Compound  Theory  Result
MgS0.8125Se0.1875/AlAs0.9375Sb0.0625 on GaAs(001)  ML-HSE06 + spin-orbit coupling  predicted band gap E$_g$ of MgS$_{0.8125}$Se$_{0.1875}$ 4.11 eV
ZnO/AlAs on Al0.5Ga0.5N(10−10)  ML-HSE06 + spin-orbit coupling  predicted band gap E$_g$ of ZnO 2.24 eV
GaSb/In$_{0.5}$Al$_{0.5}$As$_{0.5625}$Sb$_{0.4375}$ heterostructure (substrate: GaSb(110))  ML-HSE06 + spin-orbit coupling  predicted band gap E$_g$ of GaSb 0.59 eV
Ge/Si$_{0.875}$Ge$_{0.03125}$Sn$_{0.09375}$ heterostructure (substrate: Si$_{0.03125}$Ge$_{0.96875}$(001))  ML-HSE06 + spin-orbit coupling  predicted band gap E$_g$ of Ge 0.71 eV